Estimates, from a fitted model

# ML-estimated formation enthalpy [eV/atom]; ML-estimated shear modulus [GPa]; ML-estimated highest optical mode frequency [cm⁻¹]
cubic HfAl₀.₉Zn₂.₁ [Pm3̄m, no. 221] = -0.40, 70, 285
Ge₂Ir = -0.29, 41.8, 228
CsF₃Zn = -2.86, 23.0, 415
Na₂O₁₃P₄Si = -2.59, 34.4, 1293
orthorhombic RhZr₃ [Immm, no. 71] = -0.53, 25.0, 225
Pb₃Rb = -0.22, 8.7, 111
Cd₀.₀₉Zn₀.₉₁O = -1.75, 41.0, 570
HoTi2 = -0.04, 29.8, 224
Li₀.₂₅Na₁.₇₅SO₄ = -2.06, 21.7, 1235
Eu₂O₇Si₂ = -3.37, 54, 979
CaS₇Te₂ = -0.46, 11.2, 428
AgDyO₂ = -2.50, 33.9, 596
AsBi = -0.04, 21.1, 152
La₄O₅S = -3.75, 51, 461
Nd₅O₁₈Pb₄Ta = -2.57, 63, 693
Cl₅FeNa₂ = -1.57, 9.0, 336
F₁₀IrNaTa = -2.60, 13.1, 762
Cd₁₂Re₇ = 0.26, 51, 210
In₃Lu₆Ni₁₄Si₃Sn = -0.60, 61, 345
Nb₂Rh = -0.26, 59, 261
BiFS = -1.30, 22.4, 348
H₂Hg = 0.26, 7.6, 1646
DyFeS₃ = -1.45, 38.2, 363
Eu₂Hf₂O₇ = -3.71, 93, 733
AuBi = -0.04, 15.9, 124
Ti2Ag = -0.03, 43.6, 296
BaH₅ = -0.33, 13.3, 2067
Sn₀.₆Ge₀.₄O₂ = -1.98, 112, 840
LiH₂Br₀.₉Cl₀.₁O = -1.39, 14.0, 2315
cubic Sn₃Sr [Pm3̄m, no. 221] = -0.49, 20.2, 144
MoP3 = -0.45, 104, 525
BrClCu = -0.61, 7.7, 347